# Learned estimates of DFT results

formula  symmetry  method  electronic part of the relative permittivity at the r²SCAN level
Mg$_{4}$CaO$_{5}$  P3m1  ML-DFT-r2SCAN  3.07